Estimated by a model fitted to DFT

Fm-3m Ir(111)/I4₁/amd SrCu₂O₂(100) by estimated r²SCAN+rVV10 (remark: this method failed a lab check: work of separation) => work of separation 2 J/m²
P2₁/c Ba₂Bi₂O₅(10-1)/F-43m GaSb(111)B by estimated r²SCAN+rVV10 => work of separation 0.9 J/m²
P6/mmm ScB₂(10-11)/Pm-3m MgPd(110) by estimated r²SCAN+rVV10 => work of separation 2.7 J/m²
Pm-3m ZrIr₃(111)/Pm-3m FeNi₃(111) by estimated r²SCAN+rVV10 => work of separation 4.5 J/m²
P63/mcm Nb5N6(0001) on Immm Li2PdO2(011) by estimated r²SCAN+rVV10 (remark: this method failed a lab check: work of separation) => work of separation 2.1 J/m²
Pm-3n V₃Sb(110)/Fm-3m Pd(100) by estimated r²SCAN+rVV10 => work of separation 5.4 J/m²
P4/mmm TaRu(111)/I4₁/amd Mo₂N(100) by estimated r²SCAN+rVV10 => work of separation 4.3 J/m²
Fd-3m TiW(100) [bcc (100)] on P212121 BaSiO3(001) by estimated r²SCAN+rVV10 (remark: this method failed a lab check: work of separation) => work of separation 1.3 J/m²
I4/mmm La2BiO2(103) on Fm-3m Pt(110) by estimated r²SCAN+rVV10 => work of separation 2.4 J/m²
Fd-3m HfW2(111) on P63/m PrBr3(10-10) by estimated r²SCAN+rVV10 (remark: this method failed a lab check: work of separation) => work of separation 1 J/m²
P6₃/mmc Mg(0001)/R-3m B₆P(0001) by estimated r²SCAN+rVV10 (remark: this method failed a lab check: work of separation) => work of separation 2.9 J/m²
Fd-3m CoAl2O4(111) on Pbam Ca2SnO4(010) by estimated r²SCAN+rVV10 => work of separation 1.9 J/m²
P63/mmc MoTe2(0001) on P21 Te2O5(10-1) by estimated r²SCAN+rVV10 => work of separation 0.3 J/m²
I4/mcm Cr5B3(112) on I4/mmm WSi2(001) by estimated r²SCAN+rVV10 => work of separation 4.6 J/m²
P4₂/mnm MoO₂(001)/Pcca BiGaO₃(100) by estimated r²SCAN+rVV10 (remark: this method failed a lab check: work of separation) => work of separation 1.9 J/m²
P42/mnm CrO2(110) on Fm-3m ThN(111) by estimated r²SCAN+rVV10 => work of separation 4.4 J/m²
Pbcn Mo₂C(101)/Cccm SrGa₂Te₄(110) by estimated r²SCAN+rVV10 (remark: this method failed a lab check: work of separation) => work of separation 2.5 J/m²
Pm-3m ZrRh3(110) on Amm2 KNbO3(010) by estimated r²SCAN+rVV10 (remark: this method failed a lab check: work of separation) => work of separation 1.9 J/m²
P4/mbm Mo3B2(201) on P-6m2 WC(10-10) by estimated r²SCAN+rVV10 => work of separation 4.8 J/m²
P6₃/mmc Tb(0001)/4H SiC(10-10) by estimated r²SCAN+rVV10 (remark: this method failed a lab check: work of separation) => work of separation 4 J/m²
Pnma IrSi(011)/Fm-3m Al(111) by estimated r²SCAN+rVV10 => work of separation 2.5 J/m²
P6₃/mmc MnSb(10-11)/P4₁2₁2 TeO₂(100) by estimated r²SCAN+rVV10 (remark: this method failed a lab check: work of separation) => work of separation 1.2 J/m²
Pm-3m LaPd3(110) on P4/mmm TiAl(110) by estimated r²SCAN+rVV10 => work of separation 3.6 J/m²
Fddd TiGe₂(111)/Pna2₁ CdP₂(010) by estimated r²SCAN+rVV10 (remark: this method failed a lab check: work of separation) => work of separation 0.9 J/m²
P2₁/m HfSe₃(001)/P6₃mc GaN(11-20) by estimated r²SCAN+rVV10 => work of separation 0.4 J/m²
Pnma IrSi(010)/P4₂/mnm RuO₂(110) by estimated r²SCAN+rVV10 => work of separation 3.1 J/m²
Fm-3m Ir(110) on Pnma LaAsTe(001) by estimated r²SCAN+rVV10 (remark: this method failed a lab check: work of separation) => work of separation 2.7 J/m²
Pnma PtGe(101)/I-42d CdSiAs₂(110) by estimated r²SCAN+rVV10 (remark: this method failed a lab check: work of separation) => work of separation 1.5 J/m²
P6₃/mmc AuSn(0001)/P2₁/c Bi₂O₃(010) by estimated r²SCAN+rVV10 (remark: this method failed a lab check: work of separation) => work of separation 0.6 J/m²
F-43m NdPdBi(100)/R-3m AgInO₂(01-12) by estimated r²SCAN+rVV10 => work of separation 1.6 J/m²
Pm-3m TiRu(111)/Im-3m Mo(110) by estimated r²SCAN+rVV10 => work of separation 4.8 J/m²
Pmn2₁ Cu₃PSe₄(010)/C2/c BiVO₄(110) by estimated r²SCAN+rVV10 => work of separation 0.3 J/m²